ML-r2SCAN predicts that ScAsO3 [Pnma, orthorhombic] has a predicted least direct gap of 3.11 eV.
ML-HSE06 predicts that C6H12PN3 [R3m, rhombohedral] has a predicted least direct gap of 5.24 eV.